Estimates for ideal, clean interfaces

With estimated r2SCAN+rVV10, we obtain for CrB(010) [Cmcm] grown on Rh(100) [Fm3̄m] a work of separation of 5.47 J/m².
With estimated r2SCAN+rVV10, we obtain for Ti₂N(210) [P4₂/mnm] grown on Zr(101̄0) [P6₃/mmc] a work of separation of 3.94 J/m².